Surrogate-model predictions for known or invented materials:

We ran ML-HSE06 hybrid DFT on Ba6VO8 (space group Fm-3m) and found that its predicted least direct gap is 2.06 eV.

When K4Hf5O12 (space group P-3) is calculated with ML-r2SCAN+rVV10, the predicted least direct gap is 4.51 eV.